Estimated by a model fitted to DFT

rutile O2Ti (P42/mnm, no. 136), C-Fe pair (C_O–Fe_Ti)
functional: ML-predicted HSE06 hybrid DFT
binding energy (positive if bound) for EF = Ev + Eg/2: 0.78 eV

InP, As-Cu pair (As_P–Cu_In)
functional: ML-predicted HSE06 hybrid DFT
binding energy (positive if bound) for As_P× + Cu_In× ⇌ (As_P–Cu_In)×: 0.38 eV

GaP, F-vacancy pair (F_P–V_P)
functional: surrogate HSE06 hybrid DFT
binding energy (positive if bound) for neutral pair from neutral constituents: 1.47 eV

4H-SiC (P63mc), B on Si's site next to interstitial Fe
functional: ML-estimated HSE06 hybrid DFT
binding energy (positive if bound) for EF = Ev + Eg/2: 1.43 eV

GaN, La-F pair (La_Ga–F_i)
functional: ML-HSE06 hybrid DFT
binding energy (positive if bound) for La_Ga• + F_i• ⇌ (La_Ga–F_i)••: 0.5 eV

rutile O2Sn, N-Cu pair (N_O–Cu_i)
functional: ML-predicted HSE06 hybrid DFT
binding energy (positive if bound) for N_O′ + Cu_i• ⇌ (N_O–Cu_i)×: 1.13 eV

wurtzite AlN (P63mc), interstitial C next to interstitial N
functional: ML-estimated HSE06 hybrid DFT
remark: shallow levels aren't counted
(0/-1) thermodynamic transition level below the conduction band edge: 2.34 eV

OZn, La-vacancy pair (La_Zn–V_O)
functional: surrogate HSE06 hybrid DFT
binding energy (positive if bound) for neutral pair from neutral constituents: 0.29 eV

HfSiO4 (I41/amd), La on Hf's site next to interstitial H
functional: ML-predicted HSE06 hybrid DFT
remark: shallow levels aren't counted
(0/-2) thermodynamic transition level above the valence band edge: 5.05 eV

Ru, vacancy-mediated Al diffusion on the Ru sublattice
functional: surrogate r2SCAN meta-GGA
migration barrier: 2.12 eV

SZn (F-43m, no. 216), vacancy-mediated Zr diffusion on the Zn sublattice, zinc-blende, net charge 0
functional: ML-predicted r2SCAN meta-GGA
migration barrier: 1.56 eV

Si, F-Be pair (F_Si–Be_i)
functional: ML-estimated HSE06 hybrid DFT
remark: shallow levels aren't counted
(+1/0) thermodynamic transition level above the valence band edge: 0.74 eV